- monoclinic Rb₄Sb₃Te₁₆ (C2/c): ML-r²SCAN + spin-orbit coupling SOC-induced valence-band spin splitting 0.00 meV
- cubic Zn₁₅Cd₃Hg₂Se₂₀ (P4̄3m): ML-r²SCAN + spin-orbit coupling SOC-induced valence-band spin splitting 0.01 meV
- orthorhombic Li₂BaPH (Cmcm): ML-r²SCAN + spin-orbit coupling SOC-induced valence-band spin splitting 0.00 meV
- tetragonal Ca₂Mg₂ZrSi₃O₁₂ (I4₁/acd): ML-r²SCAN + spin-orbit coupling SOC-induced valence-band spin splitting 0.00 meV
- orthorhombic SrAl₂Po₄ (Cccm): ML-r²SCAN + spin-orbit coupling SOC-induced valence-band spin splitting 0.00 meV
- monoclinic CaCuLaO₃ (P2₁/m): ML-r²SCAN + spin-orbit coupling SOC-induced valence-band spin splitting 0.00 meV
- monoclinic Sr₂As₂O₅ (P2₁/c): ML-r²SCAN + spin-orbit coupling SOC-induced valence-band spin splitting 0.00 meV
- KInMo2O8 (Pnma): ML-r²SCAN + spin-orbit coupling SOC-induced valence-band spin splitting 0.00 meV
- monoclinic Ca₂CeThP₄ (P2/m): ML-r²SCAN + spin-orbit coupling SOC-induced valence-band spin splitting 0.00 meV
- monoclinic KNaTiS₃ (C2/c): ML-r²SCAN + spin-orbit coupling SOC-induced valence-band spin splitting 0.00 meV
- rhombohedral AlSiS (R3̄m): ML-r²SCAN + spin-orbit coupling SOC-induced valence-band spin splitting 0.00 meV
- orthorhombic MgAg₂ZrF₈ (Pmmm): ML-r²SCAN + spin-orbit coupling SOC-induced valence-band spin splitting 0.00 meV
- orthorhombic RaSc₂Te₄ (Pnma): ML-r²SCAN + spin-orbit coupling SOC-induced valence-band spin splitting 0.00 meV
- B4H16Br6P2Sn (Pnnm): ML-r²SCAN + spin-orbit coupling SOC-induced valence-band spin splitting 0.00 meV
- orthorhombic Ba₂LaInS₅ (Cmc2₁): ML-r²SCAN + spin-orbit coupling SOC-induced valence-band spin splitting 0.14 meV
- monoclinic C₁₇H₂₀BrN (P2₁): ML-r²SCAN + spin-orbit coupling SOC-induced valence-band spin splitting 0.22 meV